hexagonal Sc<sub>21</sub>Cr<sub>7</sub>Fe<sub>7</sub>Sn<sub>3</sub>C<sub>16</sub> (No. 194)
functional: ML-r²SCAN
bulk elastic modulus: 121 GPa

monoclinic V<sub>2</sub>Ru<sub>2</sub>SbAs (No. 6)
functional: ML-r²SCAN
modulus of rigidity: 65 GPa

Rh(111) coating on MoO<sub>2</sub>(−101)
functional: ML-r2SCAN+rVV10
remark: this method failed a lab check
ideal work of separation (W<sub>sep</sub>): 1.85 J m⁻²

AcBi2O4At (P4/mmm)
functional: ML-r²SCAN
E<sub>form</sub>: -2.00 eV/atom

MoS<sub>2</sub>(0001) [R3m]/Ag<sub>2</sub>SiO<sub>3</sub>(011) [P2<sub>1</sub>2<sub>1</sub>2<sub>1</sub>] junction
functional: ML-r2SCAN+rVV10 with HSE06 band edges
valence band offset ΔE<sub>v</sub> (positive if lower in Ag<sub>2</sub>SiO<sub>3</sub>): -0.02 eV

diamond(110)–Ti<sub>2</sub>AlN interface
functional: ML-r²SCAN
interfacial energy γ: 1.66 J m⁻²

Sr impurity in Ru at T = 850 K
functional: ML-r²SCAN
grain-boundary segregation free energy ΔG<sub>seg</sub>: -1.64 eV

monoclinic La<sub>5</sub>Sc<sub>3</sub>Sb<sub>6</sub>Se<sub>2</sub> (No. 10)
functional: ML-r²SCAN
bulk elastic modulus: 62 GPa

4H-SiC(0001)–VPd<sub>2</sub> interface
functional: ML-r²SCAN
interfacial energy γ: 1.10 J m⁻²

amorphous Ti51Al46Si3 oxide
functional: ML-HSE
remark: a learned potential made the glass
predicted gap with tail states: 4.14 eV

Ni2Ga3 on ZnS(001)
functional: ML-r2SCAN with HSE06 band edges
remark: this method failed a lab check
barrier height Φ<sub>Bn</sub>: 1.39 eV

triclinic CaZn<sub>15</sub>Si<sub>8</sub>O<sub>40</sub> (No. 1)
functional: ML-r²SCAN
modulus of rigidity: 29.8 GPa

orthorhombic CrWO<sub>3</sub> (No. 62)
functional: ML-HSE
electronic dielectric constant: 7.86

β-Al0.75In0.25GaO3/β-Al1.25In0.5Ga0.25O3 on β-Al0.25Ga1.75O3(001)
functional: an ML model of a dielectric-dependent hybrid + SOC
remark: this method failed a lab check
valence band offset ΔE<sub>v</sub> (positive if lower in β-Al<sub>1.25</sub>In<sub>0.5</sub>Ga<sub>0.25</sub>O<sub>3</sub>): 0.05 eV

monolayer SnS2 on Ti2CCl2
functional: ML-r2SCAN+rVV10 with HSE06 band edges
remark: this method failed a lab check
barrier height Φ<sub>Bn</sub>: 0.25 eV

La(001) coating on corundum-type In<sub>2</sub>O<sub>3</sub>(0001)
functional: ML-r2SCAN+rVV10 with HSE06 band edges
barrier height Φ<sub>Bn</sub>: -0.74 eV